Output of a DFT surrogate for known or invented materials

Formula; Symmetry; System; Method; WF [eV]
HgLa3; Pm-3m; (221) slab; ML-r2SCAN meta-GGA; 2.88
Mo3Co; Immm; (112) slab; ML-r2SCAN meta-GGA; 4.65
Ti3InN; Pm-3m; (110) surface; ML-r2SCAN meta-GGA; 3.42
ZnAu5Ag; P4/mmm; (111) slab; ML-r2SCAN meta-GGA; 4.81
In2Mn4Ho; Pnma; (410) slab; ML-r2SCAN meta-GGA; 3.96
LuB3; Pmma; (001) slab; ML-r2SCAN meta-GGA; 3.61
CsW4O12; Im-3m; (321) surface; ML-r2SCAN meta-GGA; 4.79
Cr5ZnTaC4N3; Amm2; (010) slab; ML-r2SCAN meta-GGA; 4.20
Mo2Gd2C3; C2/m; (100) slab; ML-r2SCAN meta-GGA; 4.14
EuCa2N2; C2/m; (401) slab; ML-r²SCAN+U; 2.50
Zr2Mo2N3; C2/m; (201) slab; ML-r2SCAN meta-GGA; 3.49
Y3AsP2; I4/mmm; (411) slab; ML-DFT (PBEsol); 3.95